Machine-learning estimates, not calculations

{"compound": "hexagonal NbSi2 (0001) with a hexagonal Co (0001) overlayer", "method": "surrogate r2SCAN+rVV10", "work of separation [J/m²]": 4.27}
{"compound": "monoclinic HfO2 (10-1) with a trigonal SrMg2As2 (10-11) overlayer", "method": "surrogate r2SCAN+rVV10", "work of separation [J/m²]": 1.26}
{"compound": "cubic Pt (111) with a cubic MgAg (111) overlayer", "method": "surrogate r2SCAN+rVV10", "work of separation [J/m²]": 3.34}
{"compound": "orthorhombic Ga (100) with a hexagonal TaS2 (0001) overlayer", "method": "surrogate r2SCAN+rVV10", "work of separation [J/m²]": 0.84}
{"compound": "cubic ScNiBi (100) with a cubic Cu3Au (111) overlayer", "method": "surrogate r2SCAN+rVV10", "remark": "this method failed a lab check: work of separation", "work of separation [J/m²]": 2.11}
{"compound": "rhombohedral BiFeO3 (11-20) with a cubic Co2MnGa (110) overlayer", "method": "surrogate r2SCAN+rVV10", "remark": "this method failed a lab check: work of separation", "work of separation [J/m²]": 2.14}
{"compound": "La (001) on ScB2 (10−11)", "method": "surrogate r2SCAN+rVV10", "remark": "this method has passed no lab check, and failed one on pairs that react", "work of separation [J/m²]": 2.18}
{"compound": "cubic CaSe (100) with a cubic LaRh2 (100) overlayer", "method": "surrogate r2SCAN+rVV10", "remark": "this method failed a lab check: work of separation", "work of separation [J/m²]": 1.15}
{"compound": "cubic Al (100) with an orthorhombic VB (010) overlayer", "method": "surrogate r2SCAN+rVV10", "work of separation [J/m²]": 3.7}
{"compound": "cubic CeO2 (111) with a cubic ScPt3 (100) overlayer", "method": "surrogate r2SCAN+rVV10", "remark": "this method failed a lab check: work of separation", "work of separation [J/m²]": 1.94}
{"compound": "tetragonal BaTiO3 (100) with a cubic NiSi2 (111) overlayer", "method": "surrogate r2SCAN+rVV10", "remark": "this method failed a lab check: work of separation", "work of separation [J/m²]": 1.34}
{"compound": "Im-3m Ir3Ge7(110) on C2/m CuAl(11-2)", "method": "surrogate r2SCAN+rVV10", "work of separation [J/m²]": 2.54}
{"compound": "trigonal SiTe2 (01-11) with a tetragonal CoPt (001) overlayer", "method": "surrogate r2SCAN+rVV10", "work of separation [J/m²]": 3.41}
{"compound": "Pm-3n Nb3Sn(100) on Fd-3m LaPt2(100)", "method": "surrogate r2SCAN+rVV10", "work of separation [J/m²]": 3.78}
{"compound": "orthorhombic Cu3Sn (100) with a cubic Nb3Sn (110) overlayer", "method": "surrogate r2SCAN+rVV10", "work of separation [J/m²]": 3.68}
{"compound": "cubic ZnGa2O4 (110) with an orthorhombic BiInO3 (100) overlayer", "method": "surrogate r2SCAN+rVV10", "work of separation [J/m²]": 2.44}
{"compound": "cubic TiW (110) [bcc (110)] with a tetragonal Ni3P (110) overlayer", "method": "surrogate r2SCAN+rVV10", "work of separation [J/m²]": 4.26}
{"compound": "tetragonal Sr2ZnN2 (001) with a monoclinic Pd7Se2 (10-1) overlayer", "method": "surrogate r2SCAN+rVV10", "remark": "this method failed a lab check: work of separation", "work of separation [J/m²]": 1.39}
{"compound": "P63/mmc CaIn2P2(0001) on Pnma TaVO5(010)", "method": "surrogate r2SCAN+rVV10", "work of separation [J/m²]": 1.18}
{"compound": "tetragonal In (101) with a trigonal ZrTe2 (0001) overlayer", "method": "surrogate r2SCAN+rVV10", "work of separation [J/m²]": 0.5}
{"compound": "tetragonal RuO2 (110) with a hexagonal AuSn (10-11) overlayer", "method": "surrogate r2SCAN+rVV10", "work of separation [J/m²]": 1.75}
{"compound": "P6/mmm LaGa2(0001) on P63mc MoN(10-11)", "method": "surrogate r2SCAN+rVV10", "work of separation [J/m²]": 2.89}
{"compound": "P63/mmc VP(10-10) on F-43m BP(100)", "method": "surrogate r2SCAN+rVV10", "remark": "this method failed a lab check: work of separation", "work of separation [J/m²]": 3.2}
{"compound": "cubic LiZn (110) with a cubic TiN (100) overlayer", "method": "surrogate r2SCAN+rVV10", "work of separation [J/m²]": 1.3}
{"compound": "I-42m Cu2ZnGeS4(001) on Pnma Sr3SiO(010)", "method": "surrogate r2SCAN+rVV10", "work of separation [J/m²]": 1.41}
{"compound": "tetragonal BiOF (001) with a cubic ZrB12 (100) overlayer", "method": "surrogate r2SCAN+rVV10", "remark": "this method failed a lab check: work of separation", "work of separation [J/m²]": 1.13}
{"compound": "orthorhombic CaSnO3 (100) with an orthorhombic MgGeN2 (010) overlayer", "method": "surrogate r2SCAN+rVV10", "work of separation [J/m²]": 1.69}
{"compound": "Ga(010) on Sc-ended ScB2(0001) (aluminium diboride structure)", "method": "surrogate r2SCAN+rVV10", "remark": "this method has passed no lab check, and failed one on pairs that react", "work of separation [J/m²]": 2.89}
{"compound": "Pnma LaScO3(100) on Cmc21 BaMgF4(010)", "method": "surrogate r2SCAN+rVV10", "work of separation [J/m²]": 1.07}
{"compound": "Pm-3m Ca3SnO(100) on Fm-3m Mg2Si(110)", "method": "surrogate r2SCAN+rVV10", "work of separation [J/m²]": 0.96}
{"compound": "tetragonal TiGa3 (001) with a tetragonal Sn (100) overlayer", "method": "surrogate r2SCAN+rVV10", "work of separation [J/m²]": 1.89}
{"compound": "C2/c Cu6Sn5(100) on R-3 BaSnF6(01-12)", "method": "surrogate r2SCAN+rVV10", "remark": "this method failed a lab check: work of separation", "work of separation [J/m²]": 0.59}